Task: estimate the ML-r2SCAN with HSE06 band edges result for O on F's site in KPF6 [R-3m] (remark: further charges may be stable).
Answer: acceptor ionization energy (0/-) 4.83 eV